* Ni$_{2}$RuBi (P4/mmm): ML-r2SCAN reflectivity at 550 nm 62.1 %
* Sr3Ti2O7 (Cmc21), (110) surface, from the bulk band edges: ML-r2SCAN+U electron affinity (EA) 3.25 eV
* Mg6GaBi (P4/mmm): ML-r2SCAN (remark: probably metallic, and in good metals electrons carry most of the heat) amorphous limit of the lattice thermal conductivity 0.626 W/m-K
* Ba$_{6}$AgSi (I4/mmm): ML-r2SCAN real part of the relative permittivity at 633 nm -2.8
* Ta$_{2}$NiRu$_{5}$B$_{2}$ (P4/mbm): ML-r2SCAN reflectivity at 550 nm 55.5 %
* TlIrO$_{3}$ (P2$_{1}$/c): ML-r2SCAN+U shifted to the HSE06 gap optical constant n at 589 nm 2.17
* Ba$_{3}$Mn$_{2}$O$_{7}$ (I4/mmm): ML-r2SCAN elastic modulus (E) 170 GPa
* Tl$_{3}$CePu$_{2}$S$_{6}$ (C2/m): ML-r2SCAN+rVV10 shifted to the HSE06 gap refractive-index anisotropy at 589 nm 0.111
* AgMgInS$_{3}$ (Cm): ML-r2SCAN+rVV10 and r2SCAN electron-polaron binding energy E$_{b}$ 22 meV
* FeScO$_{3}$ (21$\bar{3}$0) surface (P6$_{3}$/mmc), from the bulk band edges: ML-r2SCAN+U electron affinity (EA) 3.49 eV
* Ta$_{2}$C(0001)/RbLuO$_{2}$(0001): ML-r2SCAN+rVV10 shortest interatomic distance across the interface 3.66 Å
* Pt$_{6}$CoZn$_{5}$ (Pm): ML-r2SCAN resistivity × MFP, worst axis 19.3 ×10⁻¹⁶ Ω m²